formula & functional & grain boundary segregation free energy [eV] \\
\hline
Ir with Ga in solid solution (700 K) & ML-r2SCAN & -0.4 \\
Ni with Mg in solid solution (800 K) & ML-r2SCAN & -0.5 \\
Rh with F in solid solution (650 K) & ML-r2SCAN & -1.4 \\
Ag with I in solid solution (550 K) & ML-r2SCAN & -0.6 \\
Cu with Ga in solid solution (700 K) & ML-r2SCAN & -0.2 \\
I in Cu at 750 K & ML-r2SCAN & -1.3 \\
Ru with Ta in solid solution (750 K) & ML-r2SCAN & -0.3 \\
Cu with Hg in solid solution (500 K) & ML-r2SCAN & -0.5 \\
Ag with Ga in solid solution (700 K) & ML-r2SCAN & -0.2 \\
Cu with O in solid solution (650 K) & ML-r2SCAN & -0.8 \\
Cu with Bi in solid solution (450 K) & ML-r2SCAN & -1.0 \\
Ni with Te in solid solution (650 K) & ML-r2SCAN & -0.9 \\
P in Cu at 700 K & ML-r2SCAN & -0.8 \\
Ag with Sn in solid solution (750 K) & ML-r2SCAN & -0.1 \\
Ca in Ir at 600 K & ML-r2SCAN & -1.5 \\
Mn in Au at 600 K & ML-r2SCAN & 0.0 \\
Cu with Hg in solid solution (400 K) & ML-r2SCAN & -0.6 \\
Bi in Cu at 600 K & ML-r2SCAN & -1.0 \\
Ru with B in solid solution (500 K) & ML-r2SCAN & -1.7 \\
Pt in Ti at 600 K & ML-r2SCAN & -0.4 \\
B in Al at 500 K & ML-r2SCAN & -0.8 \\
Sr in Ag at 550 K & ML-r2SCAN & -0.9 \\
Y in Co at 800 K & ML-r2SCAN & -1.5 \\
Ni in Ti at 900 K & ML-r2SCAN & -0.6 \\
Rh with Pt in solid solution (800 K) & ML-r2SCAN & -0.2 \\
Ni with As in solid solution (600 K) & ML-r2SCAN & -0.6 \\
Ru with I in solid solution (650 K) & ML-r2SCAN & -1.4 \\
Ir with Sr in solid solution (700 K) & ML-r2SCAN & -2.3 \\
Pt with La in solid solution (700 K) & ML-r2SCAN & -1.4 \\
Au with F in solid solution (850 K) & ML-r2SCAN & -0.4 \\
Sb in Ta at 400 K & ML-r2SCAN & -0.8 \\
Cu with Se in solid solution (750 K) & ML-r2SCAN & -0.8 \\